Neural-network predictions (not simulated directly)

crystal, functional, estimated Eg(second layer) [eV]
In0.5625Al0.4375As0.875Sb0.125/In0.75Ga0.25As0.3125P0.6875 on InP(001), ML-HSE06 with spin–orbit coupling, 1.09
In0.1875Ga0.8125As0.25Sb0.75/In0.75Al0.25As0.125Sb0.875 on CdTe(001), ML-HSE06 with spin–orbit coupling, 0.369
AlAs0.875Sb0.125/Ni0.21875Sn0.78125 on GaAs(110), ML-HSE06 with spin–orbit coupling, 0.458
In0.1875Al0.125Ga0.6875As/Hg0.1875Zn0.8125S0.5Se0.5 on GaAs(001), ML-HSE06 with spin–orbit coupling, 2.01
In₀.₁₈₇₅Al₀.₁₂₅Ga₀.₆₈₇₅As/InAlAs (31.25% In) on GaSb(001), ML-HSE06 with spin–orbit coupling, 1.19
In₀.₁₂₅Ga₀.₈₇₅As₀.₃₇₅Sb₀.₆₂₅/GaPSb (87.5% Sb) on GaAs(001), ML-HSE06 with spin–orbit coupling, 0.624
AlGaSb (87.5% Al)/InAlAs (37.5% In) on GaSb(001), ML-HSE06 with spin–orbit coupling, 1.03
Si0.96875Sn0.03125/Si0.15625Ge0.84375 on Si0.125Ge0.875(001), ML-HSE06 with spin–orbit coupling, 0.87
GaAsP (12.5% P)/GaAs on Al₀.₄₃₇₅Ga₀.₅₆₂₅P(001), ML-HSE06 with spin–orbit coupling, 1.40
CdSe/CdSSe (43.75% Se) on MgSe(001), ML-HSE06 with spin–orbit coupling, 1.72
SiGe (84.375% Ge)/Zn₀.₈₇₅Mg₀.₁₂₅Se₀.₇₅Te₀.₂₅ on GaAs(001), ML-HSE06 with spin–orbit coupling, 1.97
Hg0.625Mg0.375Te/Cd0.125Mg0.875Te on InP(001), ML-HSE06 with spin–orbit coupling, 1.86
ZnSTe (68.75% Te)/Zn₀.₈₁₂₅Cd₀.₀₆₂₅Mg₀.₁₂₅Se on GaAs(001), ML-HSE06 with spin–orbit coupling, 2.36
InGaP (75% In)/Al₀.₈₇₅Ga₀.₁₂₅As₀.₇₅Sb₀.₂₅ on InP(001), ML-HSE06 with spin–orbit coupling, 1.52
Si0.375Ge0.625/Ge on GaAs(001), ML-HSE06 with spin–orbit coupling, 0.70
In₀.₃₁₂₅Al₀.₆₂₅Ga₀.₀₆₂₅As₀.₆₂₅P₀.₃₇₅/GaAs on AlP₀.₄₃₇₅Sb₀.₅₆₂₅(001), ML-HSE06 with spin–orbit coupling, 0.71
Al0.125Ga0.875Sb/In0.25Al0.5625Ga0.1875As0.5Sb0.5 on In0.3125Ga0.6875Sb(001), ML-HSE06 with spin–orbit coupling, 0.76
InGaSb (62.5% In)/In₀.₃₇₅Al₀.₆₂₅As₀.₆₂₅Sb₀.₃₇₅ on In₀.₂₅Al₀.₇₅Sb(001), ML-HSE06 with spin–orbit coupling, 0.76
GaSb/Zn₀.₅₆₂₅Cd₀.₄₃₇₅S₀.₃₁₂₅Se₀.₆₈₇₅ on InAs₀.₈₁₂₅Sb₀.₁₈₇₅(001), ML-HSE06 with spin–orbit coupling, 1.11
AlAs0.0625P0.6875Sb0.25/Si on Ge(110), ML-HSE06 with spin–orbit coupling, 0.88
Al0.9375Ga0.0625Sb/Al0.5Ga0.5Sb on InAs(001), ML-HSE06 with spin–orbit coupling, 1.16
InAs/In0.1875Ga0.8125As on Si(001), ML-HSE06 with spin–orbit coupling, 0.85
InGaAs (87.5% In)/Zn₀.₃₇₅Cd₀.₂₅Mg₀.₃₇₅Se₀.₈₇₅Te₀.₁₂₅ on InP(001), ML-HSE06 with spin–orbit coupling, 2.15
AlGaAs (37.5% Al)/AlGaAs (75% Al) on InP(001), ML-HSE06 with spin–orbit coupling, 1.59